Machine-learning estimates, not calculations

Formula & Symmetry & Case & Functional & Result \\
\hline
Si & Fd-3m & interstitial Fe diffusion, diamond-cubic, charge +3 & estimated r2SCAN & migration energy 0.87 eV \\
fcc Ag & - & Sn_Ag bound to a nearest-neighbour Ag vacancy & surrogate r2SCAN & migration barrier 0.63 eV \\
C & Fd-3m & migration of interstitial W, diamond-cubic, charge +1 & ML-estimated r2SCAN & long-range migration barrier 3.2 eV \\
ZrSiO4 & - & In interstitial, q = +1, zircon-type & surrogate r2SCAN & hopping barrier for long-range diffusion 0.24 eV \\
monoclinic HfO2 & - & Ba atom at an interstitial site in charge state +2 & ML-predicted r2SCAN & migration barrier 2.2 eV \\
anatase TiO2 & - & Se in interstitial configuration [+6] & ML-estimated HSE06 & migration energy 2.37 eV \\
BAs & - & vacancy-mediated La_B (V_B partner) in charge state +1, zinc-blende & ML-estimated r2SCAN & migration barrier 4.37 eV \\
Ru & P63/mmc & P substituting Ru and migrating via a Ru vacancy, hcp & ML-predicted r2SCAN & rate-limiting migration barrier 1.79 eV \\